1. Ca8Hf2TiIn2NiO18 [Pmma]: ML-r2SCAN shifted to the HSE06 gap birefringence (λ = 589 nm) 0.042
2. Ba2PaP3 [C2/m]: ML-r2SCAN+rVV10 shifted to the HSE06 gap birefringence (λ = 589 nm) 0.32
3. Sr11CaMgBi2SbAs5 [Pc]: ML-r2SCAN+rVV10 shifted to the HSE06 gap birefringence (λ = 589 nm) 0.30
4. Sc2Br2I [C2/m]: ML-r2SCAN+rVV10 shifted to the HSE06 gap birefringence (λ = 589 nm) 0.90
5. SrMgZn2Se2S2 [Cm]: ML-r2SCAN shifted to the HSE06 gap birefringence (λ = 589 nm) 0.063
6. K4Cu2SbBi [Amm2]: ML-r2SCAN+rVV10 shifted to the HSE06 gap birefringence (λ = 589 nm) 1.20
7. RbNaAgBr3 [P2_1/m]: ML-r2SCAN+rVV10 shifted to the HSE06 gap birefringence (λ = 589 nm) 0.027
8. ordered Cs1.5Li0.5Te [R-3c]: ML-r2SCAN+rVV10 shifted to the HSE06 gap birefringence (λ = 589 nm) 0.035
9. Cu4ZrSe4 [I-42m]: ML-r2SCAN shifted to the HSE06 gap birefringence (λ = 589 nm) 0.040
10. CaIn4Te7 [Pmn2_1]: ML-r2SCAN+rVV10 shifted to the HSE06 gap birefringence (λ = 589 nm) 0.247
11. KZnF3 [Cmcm]: ML-r2SCAN shifted to the HSE06 gap birefringence (λ = 589 nm) 0.0043
12. Na6NdGd2N3O12 [P63/m]: ML-r2SCAN shifted to the HSE06 gap birefringence (λ = 589 nm) 0.070
13. KSbH2Cl8 [P-1]: ML-r2SCAN+rVV10 shifted to the HSE06 gap birefringence (λ = 589 nm) 0.072
14. Rb2Zr3OF12 [R-3m]: ML-r2SCAN shifted to the HSE06 gap birefringence (λ = 589 nm) 0.0223
15. K2NaVCl6 [P-1]: ML-r2SCAN+U+rVV10 shifted to the HSE06 gap birefringence (λ = 589 nm) 0.0183
16. GaScS3 [C2/c]: ML-r2SCAN shifted to the HSE06 gap birefringence (λ = 589 nm) 0.094